Surrogate-model predictions

{"compound": "P4/mmm PdHg(110) on P6/mmm FeSn(10-10)", "method": "ML-r2SCAN+rVV10", "work of separation [J m-2]": 1.93}
{"compound": "FeAl3Si2 (001) [Pbcn] grown on SrSnO3 (101) [Pnma]", "method": "ML-r2SCAN+rVV10", "remark": "this method failed a lab check: work of separation", "work of separation [J m-2]": 2.68}